ML estimates for materials that may not exist.

Calculations on Hf4Ta6MnIr3 [No. 194] with ML-DFT (r2SCAN) yield a stiffness matrix element C12 of 146 GPa. With ML-DFT (r2SCAN), we obtain for Zn12As7Te2 [No. 1] a stiffness matrix element C12 of 41 GPa. Calculations on B3Mg5 [P-1] with ML-DFT (r2SCAN) yield a stiffness matrix element C12 of 33 GPa. With ML-DFT (r2SCAN), we obtain for Ca2CuAl3 [No. 166] a stiffness matrix element C12 of 31 GPa. Calculations on Y3Ni2Al9 [No. 71] with ML-DFT (r2SCAN) yield a stiffness matrix element C12 of 56 GPa. With ML-DFT (r2SCAN), we obtain for NaAgGa2O4 [No. 164] a stiffness matrix element C12 of 93 GPa. With ML-DFT (r2SCAN), we obtain for Ru4Zn3 [No. 139] a stiffness matrix element C12 of 130 GPa. With ML-DFT (r2SCAN), we obtain for YbCu4Sc8 [No. 139] a stiffness matrix element C12 of 46 GPa. Calculations on Sc4MgRuB2 [R-3m] with ML-DFT (r2SCAN) yield a stiffness matrix element C12 of 58 GPa. With ML-r²SCAN+rVV10, we obtain for NaAuGe [No. 194] a stiffness matrix element C12 of 66 GPa. Calculations on HfGe [No. 63] with ML-DFT (r2SCAN) yield a stiffness matrix element C12 of 73 GPa. With ML-DFT (r2SCAN), we obtain for TaNbReIn [No. 44] a stiffness matrix element C12 of 143 GPa. With ML-DFT (r2SCAN), we obtain for ScNbCu4 [No. 160] a stiffness matrix element C12 of 102 GPa. With ML-r²SCAN+rVV10, we obtain for Sr2MnHfSe5 [No. 36] a stiffness matrix element C12 of 29 GPa. With ML-DFT (r2SCAN), we obtain for Ca2CoZn [P21/m] a stiffness matrix element C12 of 24 GPa. With ML-r²SCAN+rVV10, we obtain for Sr2InSbTe5 [No. 36] a stiffness matrix element C12 of 22 GPa. With ML-DFT (r2SCAN), we obtain for Ca70La3Y2Mg5 [P1] a stiffness matrix element C12 of 11 GPa. Calculations on HoIrBi [No. 62] with ML-DFT (r2SCAN) yield a stiffness matrix element C12 of 84 GPa. Calculations on Nb5AlSb2 [I4/mcm] with ML-DFT (r2SCAN) yield a stiffness matrix element C12 of 111 GPa. Calculations on Ba10Zr9Fe3Ag2 [No. 71] with ML-DFT (r2SCAN) yield a stiffness matrix element C12 of 15 GPa. With ML-DFT (r2SCAN), we obtain for BiSO4Cl [No. 141] a stiffness matrix element C12 of 30 GPa. Calculations on MgCrRu2 [No. 225] with ML-DFT (r2SCAN) yield a stiffness matrix element C12 of 129 GPa. Calculations on Y2RhAl2W [No. 187] with ML-DFT (r2SCAN) yield a stiffness matrix element C12 of 97 GPa. With ML-r²SCAN+rVV10, we obtain for Li2Ca3Fe6Sn2Sb6P2 [No. 1] a stiffness matrix element C12 of 33 GPa. Calculations on Y6Cu7 [No. 166] with ML-DFT (r2SCAN) yield a stiffness matrix element C12 of 56 GPa. Calculations on ZnMo(SeO4)2 [No. 119] with ML-r²SCAN+U yield a stiffness matrix element C12 of 43 GPa. Calculations on Ag3HfS4 [No. 215] with ML-r²SCAN+rVV10 yield a stiffness matrix element C12 of 18 GPa. Calculations on YMgPt2Ag4 [No. 38] with ML-DFT (r2SCAN) yield a stiffness matrix element C12 of 95 GPa. Calculations on Tl2GeS5 [I4/mcm] with ML-r²SCAN+rVV10 yield a stiffness matrix element C12 of 18 GPa. With ML-DFT (r2SCAN), we obtain for Ag2As3Se6 [No. 12] a stiffness matrix element C12 of 40 GPa. With ML-DFT (r2SCAN), we obtain for HfZrSbGe [No. 187] a stiffness matrix element C12 of 86 GPa. Calculations on Hf3Be2C4 [C2/c] with ML-DFT (r2SCAN) yield a stiffness matrix element C12 of 101 GPa.